Note: every value here is a machine-learned estimate of the named method's result; none was calculated or measured. Some random noise has been added.

The segregation energy per atom (most stable interface position minus a position inside the semiconductor) for Na at an interstitial site at the boundary between Ge(111) and a film of WC (WC type) (remark: an idealized interface), according to ML-predicted r2SCAN, is about 0.38 eV.
Note on Se at a site normally held by Si sitting between the TaSi2 film and the SiGe(110) surface (remark: an idealized interface): segregation energy (dopant energy at the best interface site minus that inside the semiconductor) with ML-predicted r2SCAN is about -1.8 eV.
ML-predicted r2SCAN puts the interfacial dopant segregation energy for the Zr interstitial sitting between the amorphous Zr0.9Y0.1O1.95 film and the Si(001) surface (remark: an idealized interface; a learned potential made the glass) at about -2.9 eV.
At the ML-predicted r2SCAN level, the best-site segregation energy (interface minus semiconductor interior) for the Pd_i defect at the interface of amorphous Sc0.9Hf0.1O1.55 on Si(001) (remark: an idealized interface; a learned potential made the glass) is -0.5 eV.
In ML-predicted r2SCAN, the segregation energy per dopant atom associated with a single Mg atom replacing Si at the interface of CoSi (FeSi type) on Si(110) (remark: an idealized interface) is -3.09 eV.
The ML-predicted r2SCAN functional places the energy of segregation (dopant at the optimal interface site minus dopant in the semiconductor) for Se substituting for Si at the buried interface of V3Ge (relaxed from COD 1538974)-covered SiGe(001) (remark: an idealized interface) at -2.63 eV.
The minimum segregation energy (interface minus semiconductor interior, at the most favourable site) that ML-predicted r2SCAN assigns to Te substituting for Si at the boundary between Si(001) and a film of amorphous La0.8Si0.2O1.6 (remark: an idealized interface; a learned potential made the glass) is -1.3 eV.
Estimated bulk-to-interface segregation energy for interstitial Pt sitting between the NbC film and the Si(001) surface (remark: an idealized interface) (ML-predicted r2SCAN): -2.8 eV.
ML-predicted r2SCAN puts the best-site segregation energy for a substitutional Be atom at the buried interface of Ga (α-gallium)-covered Si(111) (remark: an idealized interface) at about -0.8 eV.
For Hf at an interstitial site at the Sc3In/Si(110) interface (remark: an idealized interface), we find the ML-predicted r2SCAN segregation energy per atom (most stable interface position minus a position inside the semiconductor) to be about -1.8 eV.
Method: ML-predicted r2SCAN; property: bulk-to-interface segregation energy; structure: substitutional Al on the Si site at an interface site in the HfSn (relaxed from COD 2310242)/Si(001) stack (remark: an idealized interface); value: -1.1 eV.
Method: ML-predicted r2SCAN; property: segregation energy (energy change on moving the dopant from inside the semiconductor to its most stable interface site); structure: substitutional Zn on the Ge site at an interface site in the amorphous Ho0.7Si0.3O1.41N0.16/Ge(001) stack (remark: an idealized interface; a learned potential made the glass); value: 0.50 eV.
For an interstitial Ni atom at an interface site in the Cd/Si(001) stack (remark: an idealized interface), ML-predicted r2SCAN gives the best-site segregation energy (interface minus semiconductor interior) as -0.95 eV.
For the interface segregation energy (referenced to the dopant inside the semiconductor, negative if the best interface site attracts it) for interstitial Ru at the buried interface of amorphous La0.9Ga0.1O1.5-covered SiGe(001) (remark: an idealized interface; a learned potential made the glass), the ML-predicted r2SCAN value is -0.6 eV.
The bulk-to-interface segregation energy that ML-predicted r2SCAN assigns to a single C atom replacing Si at the junction of ZrGe2 (C49) and SiGe(110) (remark: an idealized interface) is about -0.1 eV.
Next is one Mn atom in an interstitial position at the interface between CoSi and Ge(001) (remark: an idealized interface), where ML-predicted r2SCAN puts the dopant segregation energy at -3.1 eV.
